Properties predicted by machine learning for real and hypothetical materials

Formula	Space group	Functional	Maximum plasma frequency [eV]
orthorhombic Ti3CS	Cmcm, orthorhombic	ML-r2SCAN+rVV10	3.08